Surrogate-model predictions

Q: What does ML-estimated r2SCAN+rVV10 give for Pb(111) on N-ended Ti3AlN(111) (antiperovskite structure) (remark: this method has passed no lab check, and failed one on pairs that react)?
A: The interfacial work of separation is 1.3 J/m².